Estimated by a model fitted to DFT

wurtzite BeO (space group P63mc), Nb on Be's site next to interstitial H by ML-estimated HSE06 => association energy (isolated defects minus complex) for Fermi level at the valence band maximum -2.07 eV
monoclinic O₂Zr (space group P2₁/c), (P_Zr–Cuᵢ) defect complex by ML-estimated HSE06 => association energy (isolated defects minus complex) for neutral pair from neutral constituents 2.39 eV
4H-SiC (space group P63mc), vanadium (V, which isn't a vacancy) on C's site next to interstitial F by ML-predicted HSE06 => association energy (isolated defects minus complex) for (vanadium_C-Fᵢ)× from vanadium_C• + Fᵢ′ 1.47 eV
alpha-Al₂O₃, (Zr_Al–Cuᵢ) defect complex by estimated HSE06 => association energy (isolated defects minus complex) for (Zr_Al-Cuᵢ)••• from Zr_Al• + Cuᵢ•• -0.69 eV